Task: estimate the ML-r²SCAN result for Y6Al2In3Re (I4mm).
Answer: estimated band gap 0.00 eV

Q: What does ML-r2SCAN+rVV10 give for amorphous In60Te19Zn17Al4 oxide (remark: a learned potential made the glass)?
A: The formation energy is -1.75 eV/atom.

Task: estimate the ML-r²SCAN result for Pa2HfO7 (R-3m, rhombohedral).
Answer: bulk modulus 214 GPa

Q: What does ML-r²SCAN give for ZrMoCuN glass (atomic ratio Zr:Mo:Cu:N = 57:24:8:11) (remark: a learned potential made the glass)?
A: The formation energy is -0.24 eV/atom.

Task: estimate the ML-HSE06 result for GaSiTeSe glass (atomic ratio Ga:Si:Te:Se = 7:11:16:66) (remark: a learned potential made the glass).
Answer: estimated gap without tail states 1.85 eV

Task: estimate the ML-PBEsol result for the (111) surface plane of Lu2VSc (P4/mmm, tetragonal).
Answer: surface energy 1.24 J/m2

Q: What does ML-r²SCAN give for CaHfZr2As4 (P63mc)?
A: The estimated band gap is 0.00 eV.

Task: estimate the ML-r²SCAN result for largely disordered Be3Ni on amorphous ZrO2 (remark: a learned potential made the glass).
Answer: unrelaxed work of separation 3.46 J/m²

Q: What does ML-r2SCAN+rVV10 give for Ta18.4Pb17.7O63.8 glass (remark: a learned potential made the glass)?
A: The Young's modulus is 47.3 GPa.

Q: What does ML-HSE06 give for the (121) surface plane of Rb3AlAs2 (Ibam, orthorhombic) (from the bulk band edges)?
A: The ionization energy is 2.29 eV.

Q: What does ML-r²SCAN give for Y4Au5Zn3 (Pm, monoclinic)?
A: The estimated band gap is 0.00 eV.

Task: estimate the ML-r2SCAN+rVV10 result for Ni2Al5Te2 (P-3m1, trigonal).
Answer: energy of formation -0.45 eV/atom